{"formula": "tetragonal Ga2SbAs", "sg": "No. 122", "case": "point defect C_As", "xc": "ML-HSE06", "remark": "further charges may be stable", "acceptor level (1-/0) above Ev [eV]": 0.02}
{"formula": "LaGaO3/LaInO3 on KTaO3(001)", "xc": "an ML model of a dielectric-dependent hybrid + spin-orbit coupling", "remark": "this method failed a lab check", "VBO (LaGaO3 − LaInO3) [eV]": -0.19}